CdRa2O3 [Pmmn, orthorhombic]
functional: ML-r2SCAN+U+rVV10
remark: without LO-TO splitting
top zone-centre optical mode: 476 cm-1